Estimates from a network trained on simulations for real and hypothetical materials (not simulated directly).

a-As12Ge10Se78 by ML-r2SCAN with HSE06's shift (remark: a learned potential made the glass; this method failed a lab check) -> estimated optical band gap (Tauc) 1.64 eV
largely disordered Hf3Pd gate electrode on Al2O3 by ML-DFT-r2SCAN (remark: a learned potential made the glass; this method failed a lab check) -> effective work function 3.66 eV
YBa2GeN in P2_1/m, #11, point defect Ge_Y by ML-DFT-HSE06 (remark: further charges may be stable) -> (+1/0) defect level above the top of the valence band 0.35 eV
Rb3Bi2V2O8(AsO4) in C2/c, (010) surface by ML-DFT-PBEsol -> valence band maximum below the vacuum level 5.22 eV
P in Ti at 650 K by ML-DFT-r2SCAN -> free energy of grain boundary segregation -0.67 eV
Al3Sc(111) in contact with LaGaO3(010) (orthorhombic perovskite structure) by ML-r2SCAN+rVV10 with HSE06 band edges -> n-type SBH 1.99 eV
Ta5NaK2Cs2O15 in P4mm, #99 by ML-r2SCANh (remark: without LO-TO splitting) -> highest phonon wavenumber at q = 0 (without LO–TO splitting) 912 cm-1
Mn4B6O12Se in R3, (10-11) surface by ML-r2SCAN+U -> specific surface energy 0.87 J m-2